Learned estimates of DFT results for real and hypothetical materials (not calculations):

[ML-HSE06 + SOC] In0.25Ga0.75As0.1875Sb0.8125/GaP1−xSbx (x = 0.9375) heterojunction on a (001) GaSb substrate (remark: this method failed a lab check): VBO (In0.25Ga0.75As0.1875Sb0.8125 − GaP0.0625Sb0.9375) = -0.02 eV
[ML-HSE06 + SOC] GaAs1−xSbx (x = 0.0625)/In0.125Ga0.875As0.125Sb0.875 heterojunction on a (110) GaAs substrate (remark: this method failed a lab check): VBO (GaAs0.9375Sb0.0625 − In0.125Ga0.875As0.125Sb0.875) = -1.01 eV
[ML-HSE06 + SOC] GaAs0.625P0.375/AlAs0.1875P0.8125 on AlAs0.3125P0.6875(001) (remark: this method failed a lab check): VBO (GaAs0.625P0.375 − AlAs0.1875P0.8125) = 0.86 eV
[ML-HSE06 + SOC] AlxGa1−xSb (x = 0.5)/Al0.25Ga0.75As0.75Sb0.25 heterojunction on a (001) GaAs0.625Sb0.375 substrate (remark: this method failed a lab check): VBO (Al0.5Ga0.5Sb − Al0.25Ga0.75As0.75Sb0.25) = 0.57 eV
[ML-HSE06 + SOC] Zn0.4375Cd0.5625Se/ZnSe0.75Te0.25 on Zn0.75Cd0.25Se(001) (remark: this method failed a lab check): VBO (Zn0.4375Cd0.5625Se − ZnSe0.75Te0.25) = -0.31 eV
[ML-HSE06 + SOC] In0.3125Al0.6875As0.0625P0.9375/GaAs1−xPx (x = 0.375) heterojunction on a (001) GaAs substrate (remark: this method failed a lab check): VBO (In0.3125Al0.6875As0.0625P0.9375 − GaAs0.625P0.375) = -0.67 eV
[ML-HSE06 + SOC] CdTe/Hg0.375Cd0.625S0.3125Te0.6875 heterojunction on a (110) CdTe substrate (remark: this method failed a lab check): VBO (CdTe − Hg0.375Cd0.625S0.3125Te0.6875) = -0.08 eV
[ML-HSE06 + SOC] AlAs1−xSbx (x = 0.5)/InSb heterojunction on a (001) InP substrate (remark: this method failed a lab check): VBO (AlAs0.5Sb0.5 − InSb) = -1.21 eV